Surrogate-model predictions

According to ML-r²SCAN+rVV10, orthorhombic SrHfO3(010) on a tetragonal CdGeAs2(100) substrate has an interfacial work of separation of 1.2 J/m². According to ML-r²SCAN+rVV10, trigonal Ti6O(0001) on a tetragonal SrS2(001) substrate (remark: this method failed a lab check: work of separation) has an interfacial work of separation of 3.6 J/m². At the ML-r²SCAN+rVV10 level, hexagonal SrPd5(0001) on a β-Co(111) substrate shows an interfacial work of separation of 3.3 J/m². At the ML-r²SCAN+rVV10 level, tetragonal Ti2N(110) on an orthorhombic PdGe(011) substrate shows an interfacial work of separation of 3.6 J/m².